Surrogate-model predictions for possibly hypothetical materials (not calculations):

When the ZrH/GaSb (110) interface is calculated with ML-r²SCAN with HSE06 band edges (remark: this method failed a lab check), the E$_{c}$ − E$_{F}$ at the interface is 0.30 eV.
We ran ML-DFT-r2SCAN on cubic ZrSc$_{3}$AsS$_{6}$ (F$\bar{4}$3m, No. 216) and found that its shear modulus is 20.4 GPa.
When a dilute solid solution of platinum in hexagonal germanium (P6$_{3}$/mmc, No. 194) is calculated with ML-DFT-r2SCAN, the ΔH$_{sol}$ (elemental solute reference) is 0.10 eV.
When amorphous germanium tantalum oxide (Ge$_{0.96}$Ta$_{0.04}$O$_{2.02}$) is calculated with ML-DFT-HSE06 (remark: a learned potential made the glass), the estimated E$_{g}$ including tail states is 4.87 eV.
We ran ML-r²SCAN with HSE06 band edges on the TiZn$_{2}$/6H-SiC (000$\bar{1}$) interface (remark: this method failed a lab check) and found that its E$_{c}$ − E$_{F}$ at the interface is 1.08 eV.
We ran ML-DFT-r2SCAN on hexagonal ScCuZn intermetallic (P6$_{3}$/mmc, No. 194) and found that its bulk modulus K is 96 GPa.
When triclinic CuGaI$_{3}$Cl (P1, No. 1) is calculated with ML-r²SCAN+rVV10, the estimated VBM–CBM gap is 2.17 eV.
We ran ML-DFT-r2SCAN on amorphous aluminum titanium silicon oxide (Ti/(Al+Ti+Si) = 0.39, Si/(Al+Ti+Si) = 0.05) (remark: a learned potential made the glass) and found that its ε$_{s}$ is 14.3.